Machine-learning estimates, not calculations

Q: What does ML-r2SCAN+rVV10 give for P42/mnm RuO2(100) on Fm-3m CaF2(110) (remark: this method failed a lab check: work of separation)?
A: The W_sep is 0.73 J m⁻².